Estimates, from a fitted model

# ML-estimated fundamental gap [eV]; ML-estimated volume per atom V₀ [Å³]; ML-estimated hardness H [HV]
Sr1.9Ca0.1SbN3: 1.95 17.03 595
CdCs2Se2: 3.13 38.1 76
Pb2AgCl5: 3.47 25.4 38.6
CuIn0.65Al0.35S2: 1.97 20.2 318
In2Se4Ni: 0.97 24.7 207
Re3Mo2K3O16: 1.73 15.32 426
Tl0.8In0.72Sn0.28Se2: 1.70 29.0 114
V2TiCl2O6: 2.03 16.10 403
SnBaGeO5: 3.98 14.57 583
Co4KB3O9: 2.87 11.17 730
K3Tl3RuCl15: 2.09 28.9 73
W0.9Ta0.1S2 (P6_3/mmc): 1.79 17.80 670
InHBr: 3.13 23.9 78
PbRb4Cl6: 4.30 33.9 40.3
InKSe0.17S1.83: 2.92 27.4 121
vanadium(V) bromide (VBr5): 1.43 30.9 80